Machine-learning estimates, not calculations

Ba on Si's site next to a vacancy of O in alpha-quartz SiO2 [P3221] was studied in surrogate DFT-HSE06, where its binding energy (isolated defects minus complex) for (Ba_{Si}-V_{O})^0 from Ba_{Si}^0 + V_{O}^0 equals 6.13 eV.
Within surrogate DFT-HSE06, strontium incorporated on the hafnium sublattice next to silicon incorporated on the oxygen sublattice in monoclinic hafnium dioxide (remark: shallow levels aren't counted) is found to have an acceptor level (0/-) above Ev of 3.43 eV.
Within ML-predicted DFT-HSE06, nickel in an interstitial position next to germanium incorporated on the indium sublattice in bixbyite indium sesquioxide [No. 206] is found to have a binding energy (isolated defects minus complex) for neutral defects of 0.35 eV.
Within ML-estimated DFT-HSE06, chromium in an interstitial position next to antisite carbon on the silicon sublattice in 4H-carborundum [No. 186] is found to have a binding energy (isolated defects minus complex) for (C_{Si}-Cr_{i})^+ from C_{Si}^0 + Cr_{i}^+ of 1.6 eV.
Within surrogate DFT-HSE06, Sn on Al's site next to Sr on Al's site in alpha-Al2O3 [R-3c] is found to have a binding energy (isolated defects minus complex) for (Sn_{Al}-Sr_{Al})^2+ from Sn_{Al}^+ + Sr_{Al}^+ of 0.01 eV.
Within ML-predicted DFT-HSE06, Ti on Mo's site next to Zn on Mo's site in 2H-MoS2 [P63/mmc] is found to have a binding energy (isolated defects minus complex) for (Ti_{Mo}-Zn_{Mo})^- from Ti_{Mo}^- + Zn_{Mo}^0 of 0.61 eV.
Within surrogate DFT-HSE06, nickel in an interstitial position next to nitrogen in an interstitial position in beta-gallia [No. 12] is found to have a binding energy (isolated defects minus complex) for (N_{i}-Ni_{i})^0 from N_{i}^- + Ni_{i}^+ of 1.11 eV.
Magnesium incorporated on the gallium sublattice next to lanthanum incorporated on the gallium sublattice in gallium(III) nitride was studied in ML-DFT-HSE06, where its binding energy (isolated defects minus complex) for neutral defects equals 0.71 eV.
Interstitial zirconium diffusion in diamond-cubic carbon (+2 charge state) was studied in ML-predicted DFT-HSE06, where its migration barrier equals 2.5 eV.
Within ML-DFT-HSE06, Re on In's site next to interstitial H in zinc-blende InP [F-43m] is found to have a binding energy (isolated defects minus complex) for (Re_{In}-H_{i})^0 from Re_{In}^0 + H_{i}^+ + e⁻ of 0.72 eV.
Within ML-estimated DFT-HSE06, rhenium incorporated on the zirconium sublattice next to aluminum incorporated on the silicon sublattice in zircon-type ZrSiO4 is found to have a binding energy (isolated defects minus complex) for EF at the VBM of 0.34 eV.
Within ML-estimated DFT-HSE06, manganese in an interstitial position next to the hafnium vacancy in ordered Hf0.5Zr0.5O2 [No. 7] (an ordered alloy) (remark: shallow levels aren't counted) is found to have a triple acceptor level (2-/3-) above Ev of 4.03 eV.
Niobium incorporated on the zinc sublattice next to carbon incorporated on the zinc sublattice in zinc(II) oxide was studied in ML-DFT-HSE06 (remark: shallow levels aren't counted), where its transition level (4+/3+) above Ev equals 1.12 eV.
Within ML-predicted DFT-r2SCAN, the iodine–vacancy pair moving on the silicon sublattice in elemental silicon (+2 charge state) is found to have a migration barrier of 2.23 eV.
Ta migration by the vacancy mechanism in GaAs [F-43m] (zinc-blende, on Ga's site, paired with a vacancy of Ga, charge -1) was studied in ML-estimated DFT-r2SCAN, where its migration barrier equals 2.03 eV.
Within ML-predicted DFT-r2SCAN, interstitial chromium diffusion in monoclinic zirconium oxide (+1 charge state) is found to have a migration barrier of 2.71 eV.
Within surrogate DFT-r2SCAN, the silicon–vacancy pair moving on the calcium sublattice in fluorite-type calcium difluoride (neutral) is found to have a migration barrier of 2.07 eV.